These calculated values have been blurred a little, so none is exact.

When a Sn–Ta defect pair (Sn_Hf–Ta_Hf) in monoclinic hafnium(IV) oxide (P21/c, #14) (remark: some electrons of Sn_Hf–Ta_Hf(-2) may be the host's own; some electrons of Sn_Hf–Ta_Hf(-3) may be the host's own) is treated with approximate r2SCAN, the transition level above valence band (-2/-3) is 4.7 eV.
For the transition level below conduction band (+3/-1) for a Be–C defect pair (Be_In–C_P) in indium monophosphide (InP) (remark: Be_In–C_P(+3) has rearranged away from the named sites), the approximate HSE06 value is 1.43 eV.
Approximate r2SCAN metastable transition level above valence band (+2/+1) for a N–Zn defect pair (N_O–Zn_Al) in sapphire (aluminum(III) oxide): 1.02 eV.
The unrelaxed work of separation that approximate r2SCAN+rVV10 assigns to the Cr (100)/ML phosphorene contact (remark: the sheet didn't stay whole) is 6.2 J/m².
The approximate r2SCAN prediction for the unrelaxed work of separation of largely disordered Au3Zr deposited on Al2O3 (remark: a learned potential made the glass) is about 2.71 J/m².
As for a Te–Zn defect pair (Te_Si–Zn_Si) in elemental silicon (Si), the binding energy (positive if they attract) (between neutral defects) with approximate HSE06 comes out at about 3.47 eV.
